Machine-learning estimates, not calculations

With estimated HSE06, we obtain for a complex of Be replacing a Ge atom and a Zr_Ge substitution in rutile GeO2 an energy lowering upon pairing, Be_Ge(-2) + Zr_Ge(0) → Be_Ge–Zr_Ge(-2) of 0.29 eV.

Calculations on O substituting for Se next to W in place of one Zn atom in zinc-blende ZnSe (space group F-43m) with surrogate HSE06 yield a binding energy of the pair in charge state -1 of 0.4 eV.

With surrogate HSE06, we obtain for a N atom occupying a C site paired with Zn on the C site in 4H-SiC a binding energy (positive if they attract) (N_C(+1) + Zn_C(-1) → N_C–Zn_C(0)) of 0.89 eV.

With surrogate HSE06, we obtain for the Be_Si-N_i pair in hafnon, HfSiO4 a binding energy (positive if they attract) (Be_Si(-2) + N_i(-1) → Be_Si–N_i(-3)) of -0.64 eV.

With ML-estimated HSE06, we obtain for a complex of substitutional As on the Ga sublattice and N at an O site in crystalline InGaZnO4, with Ga and Zn ordered in rows a binding energy (positive if they attract) (Fermi level at mid-gap) of 0.96 eV.

With ML-HSE06, we obtain for a nearest-neighbor pair of a lithium atom at an interstitial site and oxygen on the hafnium site in polar orthorhombic HfO2 an energy lowering upon pairing, O_Hf(-5) + Li_i(-1) → O_Hf–Li_i(-6) of 2.18 eV.

With ML-predicted HSE06, we obtain for an extra F atom between lattice sites immediately neighbouring Mg on the In sublattice in zinc-blende InP (space group F-43m) a binding energy (positive if they attract) (Mg_In(-1) + F_i(+1) → Mg_In–F_i(0)) of 0.81 eV.

Calculations on Sn on the Zn site beside substitutional Be on the Zn sublattice in wurtzite ZnO with surrogate HSE06 yield a complex binding energy for total charge +1 of 0.18 eV.

With ML-estimated HSE06, we obtain for Mg on Cd's site next to Re on Cd's site in zinc-blende CdTe a binding energy of the +1 complex of 0.09 eV.

Calculations on a Ga atom occupying a Ge site paired with Zn replacing a Ge atom in diamond-cubic Ge with ML-estimated HSE06 yield a complex binding energy for total charge -1 of -0.11 eV.

Calculations on Zn substituting for Si paired with the F-on-Si substitution at nearest-neighbour distance in diamond cubic Si (space group Fd-3m) with estimated HSE06 yield a binding energy of the complex formed via F_Si(+1) + Zn_Si(-2) → F_Si–Zn_Si(-1) of 2.55 eV.

With ML-HSE06, we obtain for C on N's site next to interstitial Cu in h-BN (space group P63/mmc) a binding energy (positive if they attract) (C_N(-1) + Cu_i(-1) → C_N–Cu_i(-2)) of -0.03 eV.

Calculations on the nearest-neighbour configuration of substitutional Si on the Ga site and Na occupying one Ga site in zinc-blende GaAs (space group F-43m) with ML-HSE06 yield a binding energy (positive if they attract) (Fermi level at the conduction band's bottom) of 0.69 eV.

Calculations on the 1NN complex of substitutional Ga on the Ti site with the Hf_Ti substitutional defect in rutile TiO2 (space group P42/mnm) with ML-estimated HSE06 yield a binding energy (Fermi level at mid-gap) of -0.04 eV.

Calculations on the nearest-neighbour configuration of a vacancy left by a missing Al atom and the I-on-N substitution in wurtzite AlN (space group P63mc) with surrogate HSE06 yield a stabilization energy of the pair in I_N(+2) + v_Al(-3) → I_N–v_Al(-1) of 4.93 eV.

Calculations on the 1NN complex of C at an interstitial site with the Sn_Al substitutional defect in theta-Al2O3 with ML-predicted HSE06 yield a binding energy (positive if they attract) (between neutral defects) of 1.69 eV.